Surrogate-model predictions

Q: What does ML-estimated HSE06 give for N substituting for O paired with Sc on the Hf site in monoclinic HfO2 (P21/c) (remark: shallow levels aren't counted)?
A: The E(+2/+1) − E_VBM is 1.68 eV.